ML-r2SCAN gives V6NiSn2Mo3 in P4/mmm a bare plasma frequency ωpl of 2.43 eV.
ML-r²SCAN+rVV10 predicts that the Cd(10-10)/ML PtTe2 contact has an unrelaxed work of adhesion of 0.52 J/m2.
ML-r2SCAN predicts that the PdSb2/3C-SiC(100) interface has an interfacial energy γ of 1.62 J/m2.
ML-r²SCAN+rVV10 predicts that BaSbSe2F in P21 has a hole effective mass mp* of 1.22 m₀.
an ML model of a dielectric-dependent hybrid + SOC predicts that the SrZrO3–Ba0.5Sr0.5ZrO3 heterointerface, pseudomorphic on Ba0.5Sr0.5TiO3(001) (remark: this method failed a lab check) has a VBM of SrZrO3 relative to Ba0.5Sr0.5ZrO3 of -0.03 eV.
ML-r2SCAN predicts that FrCaBP2O8 in P-1 has a K0 of 47.3 GPa.
ML-r²SCAN+rVV10 predicts that monolayer Bi2Se3 on Co(0001) has an unrelaxed work of adhesion of 1.94 J/m2.
ML-r²SCAN+rVV10 with HSE06 band edges predicts that the HfTe2/ML arsenene contact (remark: this method failed a lab check) has an n-type barrier height of 1.27 eV.